amorphous Si66Al24Ti10 oxide; ML-DFT (r2SCAN) (remark: a learned potential made the glass); formation energy per atom -3.0 eV atom⁻¹
amorphous germanium-silicon-antimony-selenium (21 at.% Ge, 21 at.% Si, 26 at.% Sb and 32 at.% Se); ML-r²SCAN+D3 (remark: a learned potential made the glass); formation energy per atom 0.0 eV atom⁻¹
amorphous Sb94Y6 oxynitride with 40% N; ML-DFT (r2SCAN) (remark: a learned potential made the glass); formation energy per atom -1.1 eV atom⁻¹
amorphous arsenic-antimony-tellurium-selenium (13 at.% As, 34 at.% Sb, 46 at.% Te and 7 at.% Se); ML-r²SCAN+D3 (remark: a learned potential made the glass); formation energy per atom 0.0 eV atom⁻¹
amorphous Si58Y34Mg8 oxynitride with 16% N; ML-DFT (r2SCAN) (remark: a learned potential made the glass); formation energy per atom -2.9 eV atom⁻¹
amorphous germanium-arsenic-tellurium-selenium (8 at.% Ge, 15 at.% As, 53 at.% Te and 24 at.% Se); ML-r²SCAN+D3 (remark: a learned potential made the glass); formation energy per atom 0.0 eV atom⁻¹
amorphous Ge34.6Y2.2O44.9N18.3; ML-DFT (r2SCAN) (remark: a learned potential made the glass); formation energy per atom -1.7 eV atom⁻¹
amorphous Al-Y-Si-O (cation ratio Al:Y:Si = 62:19:19); ML-DFT (r2SCAN) (remark: a learned potential made the glass); formation energy per atom -3.2 eV atom⁻¹
amorphous Ta16.9Si16.3O50.8N16; ML-DFT (r2SCAN) (remark: a learned potential made the glass); formation energy per atom -2.4 eV atom⁻¹
amorphous Si18.9Al16.3Ti1.8O57.3N5.7; ML-DFT (r2SCAN) (remark: a learned potential made the glass); formation energy per atom -2.8 eV atom⁻¹
amorphous germanium-silicon-sulfur (15 at.% Ge, 18 at.% Si and 67 at.% S); ML-r²SCAN+D3 (remark: a learned potential made the glass); formation energy per atom -0.5 eV atom⁻¹
amorphous Sc-doped TiO2 (21 cation % Sc); ML-DFT (r2SCAN) (remark: a learned potential made the glass); formation energy per atom -2.8 eV atom⁻¹
amorphous Te-Mg-Ti-Al-O (cation ratio Te:Mg:Ti:Al = 43:40:11:6); ML-DFT (r2SCAN) (remark: a learned potential made the glass); formation energy per atom -2.2 eV atom⁻¹
amorphous Si22.9Al15.3La2O35.9N23.9; ML-DFT (r2SCAN) (remark: a learned potential made the glass); formation energy per atom -2.2 eV atom⁻¹
amorphous Ga34Se66; ML-r²SCAN+D3 (remark: a learned potential made the glass); formation energy per atom -0.5 eV atom⁻¹
amorphous gallium-germanium-silicon-selenium-sulfur (8 at.% Ga, 33 at.% Ge, 9 at.% Si, 31 at.% Se and 19 at.% S); ML-r²SCAN+D3 (remark: a learned potential made the glass); formation energy per atom -0.2 eV atom⁻¹
amorphous La78Si16Y6 oxide; ML-DFT (r2SCAN) (remark: a learned potential made the glass); formation energy per atom -3.5 eV atom⁻¹
amorphous (La0.59Al0.37Y0.04)2O3; ML-DFT (r2SCAN) (remark: a learned potential made the glass); formation energy per atom -3.4 eV atom⁻¹
amorphous Ge29Ga8Te63; ML-r²SCAN+D3 (remark: a learned potential made the glass); formation energy per atom 0.0 eV atom⁻¹
amorphous Mg40Ta35As22La3 oxide; ML-DFT (r2SCAN) (remark: a learned potential made the glass); formation energy per atom -2.8 eV atom⁻¹
amorphous germanium-selenium-sulfur (34 at.% Ge, 23 at.% Se and 43 at.% S); ML-r²SCAN+D3 (remark: a learned potential made the glass); formation energy per atom -0.2 eV atom⁻¹
amorphous Al23.8Si14.6O54.8N6.8; ML-DFT (r2SCAN) (remark: a learned potential made the glass); formation energy per atom -2.8 eV atom⁻¹
amorphous germanium-sulfur (28 at.% Ge and 72 at.% S); ML-r²SCAN+D3 (remark: a learned potential made the glass); formation energy per atom -0.2 eV atom⁻¹
amorphous arsenic-selenium (8 at.% As and 92 at.% Se); ML-r²SCAN+D3 (remark: a learned potential made the glass); formation energy per atom 0.1 eV atom⁻¹
amorphous Ga6Si11S48Se35; ML-r²SCAN+D3 (remark: a learned potential made the glass); formation energy per atom -0.2 eV atom⁻¹
amorphous Mg-Te-Sr-O (cation ratio Mg:Te:Sr = 48:42:10); ML-DFT (r2SCAN) (remark: a learned potential made the glass); formation energy per atom -2.2 eV atom⁻¹
amorphous Si-Ta-Al-O (cation ratio Si:Ta:Al = 53:44:3); ML-DFT (r2SCAN) (remark: a learned potential made the glass); formation energy per atom -2.9 eV atom⁻¹
amorphous arsenic-tellurium-selenium (45 at.% As, 53 at.% Te and 2 at.% Se); ML-r²SCAN+D3 (remark: a learned potential made the glass); formation energy per atom 0.1 eV atom⁻¹
amorphous Ga0.54Al0.28Mg0.18O0.81N0.4; ML-DFT (r2SCAN) (remark: a learned potential made the glass); formation energy per atom -2.0 eV atom⁻¹
amorphous Si15Ga8Se77; ML-r²SCAN+D3 (remark: a learned potential made the glass); formation energy per atom -0.2 eV atom⁻¹
amorphous Te/Sc-doped Al2O3 (19 cation % Te and 5 cation % Sc); ML-DFT (r2SCAN) (remark: a learned potential made the glass); formation energy per atom -2.8 eV atom⁻¹
amorphous germanium-antimony-tellurium (9 at.% Ge, 69 at.% Sb and 22 at.% Te); ML-r²SCAN+D3 (remark: a learned potential made the glass); formation energy per atom 0.0 eV atom⁻¹